At the ML-r²SCAN level, C₃H₁₀CdNO₇P (Cc) shows a total (electronic + ionic) dielectric constant of 5.62. According to ML-GGA-PBEsol, Ni₆AgAu (Fddd) has a room-temperature resistivity of 4.9 μΩ-cm. According to ML-r2SCAN+rVV10, AlSc₂F₃ (P4mm) has an E_f of -2.79 eV atom⁻¹. According to ML-r²SCAN, Zn9Ag3Pt4 (Amm2) (remark: without LO-TO splitting) has a top zone-centre optical mode of 225 cm-1. According to ML-r²SCAN, MgPt₉Zn₂ (P4/mmm) has an estimated band gap of 0.00 eV. At the ML-r²SCAN level, Sb₂S₅ (P2₁2₁2₁) shows a total (electronic + ionic) dielectric constant of 16.1. At the ML-r2SCAN with HSE06's shift level, non-crystalline 49.7SiO₂–18.3B₂O₃–32CaO (mol%) (remark: a learned potential made the glass; this method failed a lab check) shows an estimated Tauc bandgap E_g of 6.86 eV. At the ML-r2SCAN+rVV10 with HSE06 band edges level, the FeS₂(100)/CuInSe₂(101) heterojunction shows a VBO (FeS₂ − CuInSe₂) of -0.80 eV. At the ML model of the study of adsorption in HSE06+D4 (starting from r2SCAN's structures) level, the (111) surface of Cr3Si (Pm-3n) shows a ΔE_ads(CO) at the HSE06-D4 level of -2.61 eV. According to ML-r2SCAN+rVV10, amorphous Ti65Se25Si10 oxide (remark: a learned potential made the glass) has an elastic modulus of 77 GPa. According to ML-r²SCAN, amorphous Se46Mo42B12 oxide (remark: a learned potential made the glass) has a static dielectric constant ε_0 of 11.4. According to ML-r2SCAN+rVV10, NaAgZn₂CdTe₄ (P4̄2m) has an E_f of -0.51 eV atom⁻¹.